Predictions of a model fitted to DFT for materials that may not exist (not calculations):

According to ML-r2SCAN+U and HSE06, InNaVF6 (P312) has a static dielectric constant of 5.8.